ML estimates.

Q: What does ML-r2SCAN with HSE06 band edges give for V3Pd deposited on c-BN(001) (remark: this method failed a lab check)?
A: The electron injection barrier is 3.31 eV.

Task: estimate the ML-r2SCAN+rVV10 with HSE06 band edges result for Cr on the Al site in ordered AlP0.5As0.5 (I-42d) (at the allowed chemical potentials that minimize its formation energy) (remark: further charges may be stable).
Answer: energy of defect formation with the Fermi level at the gap centre 1.63 eV

Task: estimate the ML-r2SCAN result for SrVP3Rh2O14 (I-42d).
Answer: electronic part of the relative permittivity (ε_el) 5.10

Q: What does ML-r2SCAN+rVV10 with HSE06 band edges give for 1L-ZrS2 supported on VN(100) (remark: this method failed a lab check)?
A: The electron injection barrier is 0.31 eV.